According to ML-HSE06 with spin–orbit coupling, the junction between In0.3125Ga0.6875As0.6875P0.3125 and Al0.625Ga0.375As0.5Sb0.5, pseudomorphic on Ge(001) (remark: this method failed a lab check) has a band offset VBM(In0.3125Ga0.6875As0.6875P0.3125) − VBM(Al0.625Ga0.375As0.5Sb0.5) of -0.42 eV. According to ML-HSE06 with spin–orbit coupling, Ge/InAs0.1875P0.8125 on GaSb(110) (remark: this method failed a lab check) has a band offset VBM(Ge) − VBM(InAs0.1875P0.8125) of 0.89 eV. At the ML-HSE06 with spin–orbit coupling level, the junction between Ga0.0625Al0.9375As and HgS, pseudomorphic on InP(001) (remark: this method failed a lab check) shows a band offset VBM(Al0.9375Ga0.0625As) − VBM(HgS) of 0.28 eV. According to ML-HSE06 with spin–orbit coupling, the junction between GaSb0.375As0.625 and InAs, pseudomorphic on Al0.125Ga0.875Sb(001) (remark: this method failed a lab check) has a band offset VBM(GaAs0.625Sb0.375) − VBM(InAs) of 0.46 eV. At the ML-HSE06 with spin–orbit coupling level, Ge0.875Sn0.125/Sn on Si(001) (remark: this method failed a lab check) shows a band offset VBM(Ge0.875Sn0.125) − VBM(Sn) of 0.20 eV. At the ML-HSE06 with spin–orbit coupling level, the junction between AlSb0.0625P0.9375 and Al0.6875Ga0.3125As0.375P0.625, pseudomorphic on GaAs(001) (remark: this method failed a lab check) shows a band offset VBM(AlP0.9375Sb0.0625) − VBM(Al0.6875Ga0.3125As0.375P0.625) of -0.08 eV. At the ML-HSE06 with spin–orbit coupling level, the junction between In0.125Al0.875As0.3125Sb0.6875 and InP0.4375As0.5625, pseudomorphic on GaSb(110) (remark: this method failed a lab check) shows a band offset VBM(In0.125Al0.875As0.3125Sb0.6875) − VBM(InAs0.5625P0.4375) of 0.25 eV. According to ML-HSE06 with spin–orbit coupling, the junction between GaP0.125As0.875 and Mg0.875Zn0.125S, pseudomorphic on GaAs(001) (remark: this method failed a lab check) has a band offset VBM(GaAs0.875P0.125) − VBM(Zn0.125Mg0.875S) of 2.35 eV. At the ML-HSE06 with spin–orbit coupling level, the junction between Al0.25Ga0.75As0.5625P0.1875Sb0.25 and Al0.875In0.125As, pseudomorphic on Si(001) (remark: this method failed a lab check) shows a band offset VBM(Al0.25Ga0.75As0.5625P0.1875Sb0.25) − VBM(In0.125Al0.875As) of 0.65 eV. At the ML-HSE06 with spin–orbit coupling level, the junction between Mg0.125Cd0.875Se and ZnSe, pseudomorphic on Al0.25Ga0.75P(110) (remark: this method failed a lab check) shows a band offset VBM(Cd0.875Mg0.125Se) − VBM(ZnSe) of 0.20 eV. At the ML-HSE06 with spin–orbit coupling level, In0.3125Al0.3125Ga0.375As0.625Sb0.375/InAs on InAs(110) (remark: this method failed a lab check) shows a band offset VBM(In0.3125Al0.3125Ga0.375As0.625Sb0.375) − VBM(InAs) of 0.25 eV. According to ML-HSE06 with spin–orbit coupling, the junction between Ge0.8125Si0.1875 and Ge0.5Si0.5, pseudomorphic on Al0.3125Ga0.6875Sb(001) (remark: this method failed a lab check) has a band offset VBM(Si0.1875Ge0.8125) − VBM(Si0.5Ge0.5) of 0.16 eV. According to ML-HSE06 with spin–orbit coupling, ZnSe0.3125Te0.6875/InAs0.625P0.375 on InP(001) (remark: this method failed a lab check) has a band offset VBM(ZnSe0.3125Te0.6875) − VBM(InAs0.625P0.375) of -0.09 eV. According to ML-HSE06 with spin–orbit coupling, the junction between Al0.5In0.5As and In0.6875Al0.3125As0.125P0.875, pseudomorphic on InP(001) (remark: this method failed a lab check) has a band offset VBM(In0.5Al0.5As) − VBM(In0.6875Al0.3125As0.125P0.875) of 0.18 eV. At the ML-HSE06 with spin–orbit coupling level, AlAs0.8125Sb0.1875/In0.3125Ga0.6875As on Si0.1875Ge0.8125(001) (remark: this method failed a lab check) shows a band offset VBM(AlAs0.8125Sb0.1875) − VBM(In0.3125Ga0.6875As) of -0.30 eV. According to ML-HSE06 with spin–orbit coupling, the junction between Al0.1875In0.8125P and AlP0.125As0.875, pseudomorphic on GaAs(001) (remark: this method failed a lab check) has a band offset VBM(In0.8125Al0.1875P) − VBM(AlAs0.875P0.125) of 0.13 eV. According to ML-HSE06 with spin–orbit coupling, the junction between Ge0.1875Si0.8125 and GaSb0.125As0.875, pseudomorphic on GaAs(001) (remark: this method failed a lab check) has a band offset VBM(Si0.8125Ge0.1875) − VBM(GaAs0.875Sb0.125) of -0.19 eV. According to ML-HSE06 with spin–orbit coupling, GaAs0.25P0.75/Al0.6875Ga0.3125As0.1875P0.8125 on InP(001) (remark: this method failed a lab check) has a band offset VBM(GaAs0.25P0.75) − VBM(Al0.6875Ga0.3125As0.1875P0.8125) of 0.40 eV. According to ML-HSE06 with spin–orbit coupling, the junction between GaSb and AlP0.1875As0.8125, pseudomorphic on In0.5625Ga0.4375As(001) (remark: this method failed a lab check) has a band offset VBM(GaSb) − VBM(AlAs0.8125P0.1875) of 1.30 eV. According to ML-HSE06 with spin–orbit coupling, In0.0625Al0.5Ga0.4375Sb/In0.4375Ga0.5625Sb on AlAs0.125Sb0.875(001) (remark: this method failed a lab check) has a band offset VBM(In0.0625Al0.5Ga0.4375Sb) − VBM(In0.4375Ga0.5625Sb) of -0.34 eV. At the ML-HSE06 with spin–orbit coupling level, the junction between Hg0.6875Zn0.1875Cd0.125S0.1875Te0.8125 and Zn0.3125Cd0.1875Mg0.5Te, pseudomorphic on MgTe(001) (remark: this method failed a lab check) shows a band offset VBM(Hg0.6875Zn0.1875Cd0.125S0.1875Te0.8125) − VBM(Zn0.3125Cd0.1875Mg0.5Te) of 0.56 eV. According to ML-HSE06 with spin–orbit coupling, the junction between AlP0.3125As0.6875 and ZnTe0.5625S0.4375, pseudomorphic on In0.25Ga0.75P(001) (remark: this method failed a lab check) has a band offset VBM(AlAs0.6875P0.3125) − VBM(ZnS0.4375Te0.5625) of -0.42 eV. According to ML-HSE06 with spin–orbit coupling, Si0.75Ge0.25/Si0.59375Ge0.40625 on Si(001) (remark: this method failed a lab check) has a band offset VBM(Si0.75Ge0.25) − VBM(Si0.59375Ge0.40625) of -0.16 eV. According to ML-HSE06 with spin–orbit coupling, the junction between Ge and Si0.78125Ge0.15625Sn0.0625, pseudomorphic on Si0.90625Ge0.09375(001) (remark: this method failed a lab check) has a band offset VBM(Ge) − VBM(Si0.78125Ge0.15625Sn0.0625) of 0.64 eV.